At the ML-DFT (r2SCAN) level, RhCrScC (space group R3m) shows a ħω_p of 2.90 eV. At the ML-DFT (r2SCAN) level, PdLiH3 (space group Pm-3m) shows a ħω_p of 6.96 eV. According to ML-r2SCAN+rVV10, Mg6Sb5 (space group R-3c) has a ħω_p of 2.21 eV. At the ML-r2SCAN+U level, RuLaSrO4 (space group Aem2) shows a ħω_p of 1.35 eV. At the ML-DFT (r2SCAN) level, SnZn4Au3Y2 (space group P-4m2) shows a ħω_p of 5.11 eV. According to ML-DFT (r2SCAN), W10Ta7NaSb2 (space group P4/mmm) has a ħω_p of 3.52 eV. At the ML-DFT (r2SCAN) level, Ga4AgCu3Sr2 (space group P-4m2) shows a ħω_p of 5.34 eV. According to ML-DFT (r2SCAN), AuCu4Sr2Sb3 (space group P-4m2) has a ħω_p of 3.78 eV. At the ML-DFT (r2SCAN) level, YPd4Al (space group Pmma) shows a ħω_p of 3.81 eV. According to ML-DFT (r2SCAN), Au4AgBa2Ge3 (space group P-4m2) has a ħω_p of 3.93 eV. According to ML-DFT (r2SCAN), CuZnTe3 (space group Cmc2_1) has a ħω_p of 3.13 eV. According to ML-DFT (r2SCAN), Sn4Ir4Ca3 (space group I-43m) has a ħω_p of 2.26 eV. At the ML-r2SCAN+rVV10 level, TiPtTe2 (space group P2_1/c) shows a ħω_p of 0.64 eV. According to ML-DFT (r2SCAN), Ga3ZnMg3 (space group Cmmm) has a ħω_p of 7.11 eV. According to ML-DFT (r2SCAN), In5Zr2 (space group P4/mbm) has a ħω_p of 3.26 eV. At the ML-DFT (r2SCAN) level, Ni12NbTa3 (space group P4/mmm) shows a ħω_p of 3.21 eV. At the ML-DFT (r2SCAN) level, Ac3Y2SbF9 (space group P-3m1) shows a ħω_p of 1.66 eV. According to ML-r2SCAN+rVV10, MoCu3Sr6N4 (space group P4/mmm) has a ħω_p of 2.31 eV. At the ML-DFT (r2SCAN) level, AgPdZr4 (space group Cmmm) shows a ħω_p of 3.70 eV. At the ML-DFT (r2SCAN) level, CaPd11Ge (space group C2/m) shows a ħω_p of 3.31 eV. At the ML-DFT (r2SCAN) level, CaCr4Mg (space group F-43m) shows a ħω_p of 2.50 eV. According to ML-r2SCAN, from the Fermi surface, Al2InSi2 (space group I4/mmm) has a mean plasma energy ħω_p of 6.68 eV. At the ML-DFT (r2SCAN) level, Rh3CoZr4 (space group I4/mmm) shows a ħω_p of 4.20 eV. At the ML-DFT (r2SCAN) level, Sn4Y3 (space group Cmcm) shows a ħω_p of 2.72 eV. At the ML-DFT (r2SCAN) level, Sn3Ag4MgLa2 (space group P-4m2) shows a ħω_p of 3.67 eV. According to ML-DFT (r2SCAN), Zn3IrSc4 (space group P4/mmm) has a ħω_p of 4.07 eV. According to ML-DFT (r2SCAN), VHf2Ge2 (space group P4/mbm) has a ħω_p of 2.19 eV. At the ML-DFT (r2SCAN) level, RhHf6Sb2 (space group P-62m) shows a ħω_p of 3.57 eV. According to ML-DFT (r2SCAN), Sn2Cu3Zn2 (space group P6/mmm) has a ħω_p of 6.95 eV. At the ML-DFT (r2SCAN) level, Sn4Ni20TiZr2Lu2 (space group P4/mbm) shows a ħω_p of 2.10 eV. At the ML-DFT (r2SCAN) level, Ag2Y2Si3 (space group Cmcm) shows a ħω_p of 2.66 eV. At the ML-DFT (r2SCAN) level, Nb2Zn3Pd (space group Ama2) shows a ħω_p of 3.03 eV.